Estimated by a model fitted to DFT

Compound, Symmetry, System, Theory, Remark, +1/0 level relative to the VBM [eV]
monoclinic HfO2, P21/c, substitutional La on the Hf site paired with a single F atom replacing O at nearest-neighbour distance, ML-predicted HSE06, shallow levels aren't counted, 0.51